Values estimated by a neural network for real and hypothetical materials.

- Ba$_2$N$_2$S$_6$ (P2$_1$/c): ML-r2SCAN widest phonon gap 412 cm-1
- ammonium bromide (P4/nmm): ML-r²SCAN+rVV10 widest phonon gap 1443 cm-1
- rubidium uranate (I4/mmm): ML-r2SCAN widest phonon gap 53 cm-1
- Al4As3Sb (P-43m): ML-r2SCAN widest phonon gap 88 cm-1
- dititanium oxide (P$\bar{3}$1m): ML-r2SCAN widest phonon gap 58 cm-1
- AlZn13Hg11Se21S4 (P-1): ML-r2SCAN widest phonon gap 67 cm-1
- Os-In compound Os$_5$In$_8$ (I$\bar{4}$3m): ML-r2SCAN widest phonon gap 7 cm-1
- barium niobium oxide (Ba$_3$Nb$_{16}$O$_{23}$) (Cmmm): ML-r2SCAN widest phonon gap 15 cm-1
- TiAuSi (P-6m2): ML-r2SCAN widest phonon gap 49 cm-1
- GeTa(AsO$_4$)$_3$ (R3c): ML-r2SCAN widest phonon gap 225 cm-1
- NaSr3SbO6 (R-3c): ML-r2SCAN widest phonon gap 36 cm-1
- Mn2HfSe4 (P4122): ML-r2SCAN widest phonon gap 1 cm-1
- HfSi$_2$O$_6$ (C2/c): ML-r2SCAN widest phonon gap 87 cm-1
- Ta-Pd compound Ta$_3$Pd (Fm$\bar{3}$m): ML-r2SCAN widest phonon gap 0 cm-1
- Y8ZrTa8Ti7O48 (P21/c): ML-r2SCAN widest phonon gap 14 cm-1
- Al-Ga-Mo compound AlGaMo$_2$ (P6$_3$/mmc): ML-r2SCAN widest phonon gap 21 cm-1